Approximate values from a learned model for materials that may not exist

La3AsSe3 (R3c), (11-20) slab / ML-r2SCAN+D4 / surface energy per unit area 0.89 J/m2
Sb3Te2Se2 (C2/m), (100) slab / ML-r2SCAN+rVV10 / surface energy per unit area 0.21 J/m2
Zn4BiGaO7 (P63/mmc), (10-10) slab / ML-DFT (r2SCAN) / surface energy per unit area 0.82 J/m2
Eu3Au4Se9 (Pnma), (001) slab / ML-DFT (r2SCAN) / surface energy per unit area 0.38 J/m2